ML estimates for possibly hypothetical materials:

We ran ML-DFT-r2SCAN on the (21-3) surface of PdAg3Sc [P21/c] and found that its work function is 4.16 eV.